Estimated by a model fitted to DFT

cubic CaF$_{2}$(111) with an orthorhombic Ag$_{3}$PS$_{4}$(010) overlayer | ML-estimated r2SCAN+rVV10 | work of separation 0.3 J/m²
tetragonal MoSi$_{2}$(001) with a cubic TmMg(110) overlayer | ML-estimated r2SCAN+rVV10 | work of separation 3.5 J/m²
cubic KCl(110) with a monoclinic CuNbO$_{3}$(110) overlayer | ML-estimated r2SCAN+rVV10 | work of separation 0.6 J/m²
P63/mmc AlTi4N3(0001) on Pm-3m TmAu(111) | ML-estimated r2SCAN+rVV10 | work of separation 3.3 J/m²
cubic TiIr$_{3}$(110) with an orthorhombic Pd$_{3}$S(001) overlayer | ML-estimated r2SCAN+rVV10 | work of separation 3.7 J/m²
cubic SnTe(100) with a cubic CaF$_{2}$(111) overlayer | ML-estimated r2SCAN+rVV10 | work of separation 0.2 J/m²
cubic CdF$_{2}$(111) with a trigonal Ta$_{2}$N(0001) overlayer | ML-estimated r2SCAN+rVV10 (remark: this method failed a lab check: work of separation) | work of separation 2.4 J/m²
tetragonal Pt$_{3}$Ge(112) with a hexagonal LaCu$_{2}$(10-11) overlayer | ML-estimated r2SCAN+rVV10 | work of separation 3.4 J/m²
orthorhombic BaTiO$_{3}$(100) with a cubic NaBr(100) overlayer | ML-estimated r2SCAN+rVV10 | work of separation 1.1 J/m²
Au(001) in contact with TaSi$_{2}$(10−11) (C40 structure) | ML-estimated r2SCAN+rVV10 (remark: this method has passed no lab check, and failed one on pairs that react) | work of separation 2.9 J/m²
orthorhombic AlTaO$_{4}$(010) with a cubic Pb(110) overlayer | ML-estimated r2SCAN+rVV10 (remark: this method failed a lab check: work of separation) | work of separation 0.5 J/m²
tetragonal Hf$_{5}$Te$_{4}$(110) with a cubic FeCo(110) overlayer | ML-estimated r2SCAN+rVV10 | work of separation 2.3 J/m²